# Properties predicted by machine learning for materials that may not exist (not calculations)

ML-r2SCAN+rVV10 run on AgYSeS [R3m] finished: gap slope with pressure = -37 meV/GPa
ML-r²SCAN run on orthorhombic La2CaO4 [Pnma] finished: gap slope with pressure = -30 meV/GPa
ML-r2SCAN+rVV10 run on tetragonal TiRa4P4 [P42/nmc] finished: gap slope with pressure = -24 meV/GPa
ML-r²SCAN run on cubic HfSn6S8 [Fm-3m] finished: gap slope with pressure = -78 meV/GPa
ML-r²SCAN run on tetragonal SnFe2Ge2O8 [I-4] finished: gap slope with pressure = 2 meV/GPa
ML-r²SCAN run on rhombohedral LaSrNS [R3m] finished: gap slope with pressure = -39 meV/GPa
ML-r2SCAN+rVV10 run on rhombohedral Tm2Sr3As4 [R3m] (remark: 4f levels left out) finished: gap slope with pressure = -51 meV/GPa
ML-r²SCAN run on monoclinic InAgGe2O6 [C2/c] finished: gap slope with pressure = -3 meV/GPa